## CaV3O7 (space group Pnma)
ML-PBEsol+U results
electronic dielectric constant: 3.91

## Dy3Sb5O12 (space group I-43m, cubic)
ML-r2SCAN results
r2SCAN-calculated ε_inf: 4.67

## Sr2BiAuS6 (space group C2/m, monoclinic)
ML-r2SCAN results
electronic dielectric constant: 7.94

## Al20Ga12Sb31P (space group I222)
ML-HSE06 results
electronic dielectric constant: 11.0

## InS2BrO8 (space group Cmm2, orthorhombic)
ML-r2SCAN results
r2SCAN-calculated ε_inf: 2.88

## RuGeSe (space group P21/c)
ML-r2SCAN results
electronic dielectric constant: 20.6

## BaVSi2O7 (space group C2, monoclinic)
ML-r2SCAN+U and HSE06 results
electronic dielectric constant: 3.50

## K2NbF6 (space group P1, triclinic)
ML-HSE06 results
electronic dielectric constant: 2.05

## K5InSe4 (space group Pbca)
ML-PBEsol+U, on the structure from r2SCAN+rVV10 results
electronic dielectric constant: 3.85

## Li3CdMg2In3Sb3P3 (space group Pmm2, orthorhombic)
ML-r2SCAN results
r2SCAN-calculated ε_inf: 11.4

## Mg2SiO4 (space group Cmc2_1, orthorhombic)
ML-HSE06 results
electronic dielectric constant: 3.03

## YScTeO6 (space group P-31c, trigonal)
ML-r2SCAN results
r2SCAN-calculated ε_inf: 3.77